Estimates for ideal, clean interfaces

the face-centered cubic Pb(100)/hexagonal InN(10-10) interface was studied in ML-estimated r²SCAN+rVV10 (remark: this method failed a lab check: work of separation), where its work of separation (WoS) equals 1.2 J/m^2.
Within ML-estimated r²SCAN+rVV10, the tetragonal AgLaOS(001)/cubic ZnS(110) interface is found to have a work of separation (WoS) of 0.79 J/m^2.